Approximate values from a learned model for real and hypothetical materials.

ML-r2SCAN+rVV10 run on BeMnTe2 in No. 10 finished: mean electron mass = 1.0 electron masses
ML-r2SCAN+U+rVV10 run on Fe(OH)Cl in No. 186 finished: mean electron mass = 14 electron masses
ML-r2SCAN run on NaAl(NO4)F in No. 15 finished: mean electron mass = 4 electron masses
ML-r2SCAN+rVV10 run on Pb2CeCl8 in No. 12 finished: mean electron mass = 45 electron masses
ML-r2SCAN run on Ba9CaErCu3O22 in No. 14 finished: mean electron mass = 7 electron masses
ML-r2SCAN run on K2HfThScAsS5 in No. 3 finished: mean electron mass = 0.7 electron masses
ML-r2SCAN+rVV10 run on NaGeIF2 in No. 11 finished: mean electron mass = 0.7 electron masses
ML-r2SCAN+rVV10 run on Cs3Nb3HgBi2S14 in No. 63 finished: mean electron mass = 2.1 electron masses
ML-r2SCAN+rVV10 run on In2BiCl3F3 in No. 2 finished: mean electron mass = 0.9 electron masses
ML-r2SCAN+rVV10 run on B10H9BrN2O3 in No. 2 finished: mean electron mass = 6 electron masses
ML-r2SCAN+rVV10 run on CsLa2AgS4 in No. 63 finished: mean electron mass = 0.9 electron masses
ML-r2SCAN run on VAlSi14C16 in No. 6 finished: mean electron mass = 0.9 electron masses